Values estimated by a neural network for real and hypothetical materials (not calculations)

When a (110)-oriented surface of TmCoSi2 [#63] is calculated with ML-r2SCAN meta-GGA, the work function is 3.45 eV.